Estimated by a model fitted to DFT

| formula | method | remark | result |
|---|---|---|---|
| Td-WTe2(001) on a rhombohedral GeTe(11-20) substrate | ML-estimated r2SCAN+rVV10 | this method failed a lab check: work of separation | separation work 0.3 J/m² |
| cubic CoSi2(110) on a rhombohedral Sb(0001) substrate | ML-estimated r2SCAN+rVV10 | - | separation work 1.21 J/m² |
| hexagonal BN(0001) on a rhombohedral BaSnF6(11-20) substrate | ML-estimated r2SCAN+rVV10 | - | separation work 0.33 J/m² |
| orthorhombic IrSi(101) on a hexagonal LiPd(10-11) substrate | ML-estimated r2SCAN+rVV10 | - | separation work 2.86 J/m² |
| TiAl(101) bonded to SnO2(110) | ML-estimated r2SCAN+rVV10 | this method failed a lab check: a work of adhesion's change between two substrates | ideal work of separation (W_sep) 2.87 J/m² |
| cubic CdS(110) on a cubic ScNiSb(100) substrate | ML-estimated r2SCAN+rVV10 | - | separation work 1.13 J/m² |
| Fm-3m Al(100) on Pmmn Ag3Sn(100) | ML-estimated r2SCAN+rVV10 | - | separation work 1.8 J/m² |
| orthorhombic Ru5Si3(110) on a trigonal BaMg2As2(0001) substrate | ML-estimated r2SCAN+rVV10 | this method failed a lab check: work of separation | separation work 2.27 J/m² |
| Re(0001) bonded to NiGe(111) | ML-estimated r2SCAN+rVV10 | this method has passed no lab check, and failed one on pairs that react | ideal work of separation (W_sep) 3.93 J/m² |
| Co(0001) bonded to TaSi2(11−21) | ML-estimated r2SCAN+rVV10 | this method has passed no lab check, and failed one on pairs that react | ideal work of separation (W_sep) 4.22 J/m² |
| cubic BaMoO3(100) on a tetragonal ZnGa2Te4(001) substrate | ML-estimated r2SCAN+rVV10 | this method failed a lab check: work of separation | separation work 1.26 J/m² |
| orthorhombic AlInN2(100) [wurtzite (11-20)] on a rhombohedral MnTiO3(01-12) substrate | ML-estimated r2SCAN+rVV10 | - | separation work 3.13 J/m² |
| bcc Ta(100) on a β-FeSi2(110) substrate | ML-estimated r2SCAN+rVV10 | this method failed a lab check: work of separation | separation work 4.48 J/m² |
| Nb(110) bonded to Na2O(110) | ML-estimated r2SCAN+rVV10 | this method failed a lab check: a work of adhesion's change between two substrates | ideal work of separation (W_sep) 1.7 J/m² |
| trigonal AgScSe2(10-12) on a tetragonal SnO2(101) substrate | ML-estimated r2SCAN+rVV10 | - | separation work 1.46 J/m² |
| cubic ScPd3(100) on a cubic Cu3TaSe4(100) substrate | ML-estimated r2SCAN+rVV10 | this method failed a lab check: work of separation | separation work 1.48 J/m² |